SrxCa1−xTiO3 (x = 0.5)–BaxSr1−xTiO3 (x = 0.5) heterointerface, pseudomorphic on Ba0.5Pb0.5TiO3(001)
functional: an ML model of a dielectric-dependent hybrid + SOC
remark: this method failed a lab check
conduction band offset Ec(second layer) − Ec(first layer): -0.2 eV

LaLuO3–KNbO3 heterointerface, pseudomorphic on SrHf0.5Ge0.5O3(001)
functional: an ML model of a dielectric-dependent hybrid + SOC
remark: this method failed a lab check
conduction band offset Ec(second layer) − Ec(first layer): -4.0 eV

BaxPb1−xSnO3 (x = 0.5)–BaxPb1−xZrO3 (x = 0.5) heterointerface, pseudomorphic on YScO3(001)
functional: an ML model of a dielectric-dependent hybrid + SOC
remark: this method failed a lab check
conduction band offset Ec(second layer) − Ec(first layer): 1.4 eV

CaxPb1−xGeO3 (x = 0.5)–PbTiO3 heterointerface, pseudomorphic on GdScO3(001)
functional: an ML model of a dielectric-dependent hybrid + SOC
remark: this method failed a lab check
conduction band offset Ec(second layer) − Ec(first layer): 1.0 eV

YGaxLu1−xO3 (x = 0.25)–KNbO3 heterointerface, pseudomorphic on NaNbO3(001)
functional: an ML model of a dielectric-dependent hybrid + SOC
remark: this method failed a lab check
conduction band offset Ec(second layer) − Ec(first layer): -3.5 eV

LaxY1−xLuO3 (x = 0.5)–AgTaO3 heterointerface, pseudomorphic on La0.5Bi0.5In0.5Lu0.5O3(001)
functional: an ML model of a dielectric-dependent hybrid + SOC
remark: this method failed a lab check
conduction band offset Ec(second layer) − Ec(first layer): -3.1 eV

β-Al0.75In0.5Ga0.75O3–β-Al1.5In0.25Ga0.25O3 heterointerface, pseudomorphic on β-Al0.25Ga1.75O3(001)
functional: an ML model of a dielectric-dependent hybrid + SOC
remark: this method failed a lab check
conduction band offset Ec(second layer) − Ec(first layer): 0.9 eV

Sr0.5Pb0.5ZrO3/Ba0.5Pb0.5ZrO3 on Ba0.5Pb0.5Sn0.5Ti0.5O3(001)
functional: an ML model of a dielectric-dependent hybrid + SOC
remark: this method failed a lab check
conduction band offset Ec(second layer) − Ec(first layer): -0.3 eV

β-(AlxIn1−x)2O3 (x = 0.75)–β-AlxIn1−xGaO3 (x = 0.75) heterointerface, pseudomorphic on β-Al1.25In0.5Ga0.25O3(010)
functional: an ML model of a dielectric-dependent hybrid + SOC
remark: this method failed a lab check
conduction band offset Ec(second layer) − Ec(first layer): -0.3 eV

PbTiO3–LaxY1−xAlO3 (x = 0.5) heterointerface, pseudomorphic on Sr0.5Pb0.5Hf0.5Ti0.5O3(001)
functional: an ML model of a dielectric-dependent hybrid + SOC
remark: this method failed a lab check
conduction band offset Ec(second layer) − Ec(first layer): 3.0 eV

BaxSr1−xHfO3 (x = 0.5)–LaAlxLu1−xO3 (x = 0.5) heterointerface, pseudomorphic on SrTiO3(001)
functional: an ML model of a dielectric-dependent hybrid + SOC
remark: this method failed a lab check
conduction band offset Ec(second layer) − Ec(first layer): 1.2 eV

KNbO3/KTa0.75Nb0.25O3 on SrZrO3(001)
functional: an ML model of a dielectric-dependent hybrid + SOC
remark: this method failed a lab check
conduction band offset Ec(second layer) − Ec(first layer): 0.4 eV

SrSnO3–KxAg1−xNbO3 (x = 0.5) heterointerface, pseudomorphic on BaSn0.5Ti0.5O3(001)
functional: an ML model of a dielectric-dependent hybrid + SOC
remark: this method failed a lab check
conduction band offset Ec(second layer) − Ec(first layer): -0.7 eV

PbHf0.75Sn0.25O3/SrSnO3 on SrTiO3(001)
functional: an ML model of a dielectric-dependent hybrid + SOC
remark: this method failed a lab check
conduction band offset Ec(second layer) − Ec(first layer): 0.1 eV

LaScO3–La0.5Y0.5Al0.5Lu0.5O3 heterointerface, pseudomorphic on BaSnO3(001)
functional: an ML model of a dielectric-dependent hybrid + SOC
remark: this method failed a lab check
conduction band offset Ec(second layer) − Ec(first layer): 0.6 eV

β-AlxIn1−xGaO3 (x = 0.5)–β-Ga2O3 heterointerface, pseudomorphic on β-Al0.5In0.25Ga1.25O3(010)
functional: an ML model of a dielectric-dependent hybrid + SOC
remark: this method failed a lab check
conduction band offset Ec(second layer) − Ec(first layer): 0.1 eV

β-(InxGa1−x)2O3 (x = 0.125)–β-(AlxGa1−x)2O3 (x = 0.375) heterointerface, pseudomorphic on β-Al1.25In0.25Ga0.5O3(001)
functional: an ML model of a dielectric-dependent hybrid + SOC
remark: this method failed a lab check
conduction band offset Ec(second layer) − Ec(first layer): 0.9 eV

β-AlxIn1−xGaO3 (x = 0.5)–β-Ga2O3 heterointerface, pseudomorphic on β-Al0.25In0.25Ga1.5O3(010)
functional: an ML model of a dielectric-dependent hybrid + SOC
remark: this method failed a lab check
conduction band offset Ec(second layer) − Ec(first layer): 0.1 eV

La0.5Y0.5Al0.25Sc0.75O3/BaTiO3 on SrSnO3(001)
functional: an ML model of a dielectric-dependent hybrid + SOC
remark: this method failed a lab check
conduction band offset Ec(second layer) − Ec(first layer): -2.9 eV

KNbO3/SrHf0.5Sn0.5O3 on Ba0.5Ca0.5HfO3(001)
functional: an ML model of a dielectric-dependent hybrid + SOC
remark: this method failed a lab check
conduction band offset Ec(second layer) − Ec(first layer): 3.2 eV

Sr0.5Pb0.5Hf0.25Ti0.75O3–PbTiO3 heterointerface, pseudomorphic on Sr0.5Pb0.5Hf0.25Ti0.75O3(001)
functional: an ML model of a dielectric-dependent hybrid + SOC
remark: this method failed a lab check
conduction band offset Ec(second layer) − Ec(first layer): -0.1 eV

BaSnO3–SrHfO3 heterointerface, pseudomorphic on Ca0.5Pb0.5Hf0.25Sn0.75O3(001)
functional: an ML model of a dielectric-dependent hybrid + SOC
remark: this method failed a lab check
conduction band offset Ec(second layer) − Ec(first layer): 3.1 eV

Ba0.5Pb0.5Hf0.5Ti0.5O3/Ba0.5Pb0.5Sn0.25Ti0.75O3 on CaHfO3(001)
functional: an ML model of a dielectric-dependent hybrid + SOC
remark: this method failed a lab check
conduction band offset Ec(second layer) − Ec(first layer): -0.8 eV

SrxPb1−xHfO3 (x = 0.5)–BaxPb1−xHfO3 (x = 0.5) heterointerface, pseudomorphic on LSAT(001)
functional: an ML model of a dielectric-dependent hybrid + SOC
remark: this method failed a lab check
conduction band offset Ec(second layer) − Ec(first layer): -0.4 eV